compound & space group & method & result \\
\hline
CoGaAl$_2$B$_4$O$_{12}$ & P1 & ML-r²SCAN+U & effective mass of holes 5.8 mₑ \\
ErAgCs$_2$Br$_6$ & Fm$\bar{3}$m & ML-r²SCAN+rVV10 & effective mass of holes 0.93 mₑ \\
TcSn$_{16}$Ca$_7$O$_{32}$ & Cm & ML-r²SCAN+rVV10, averaged at 300 K & mean hole effective mass m$_h$* 13.8 mₑ \\
C14H16O4Se & C2/c & ML-r²SCAN+rVV10 & effective mass of holes 8.4 mₑ \\